| Compound | Symmetry | Theory | Predicted electronic band gap [eV] |
|---|---|---|---|
| C10H16Li4P2O10 | Cm | ML-r2SCAN+rVV10 | 4.89 |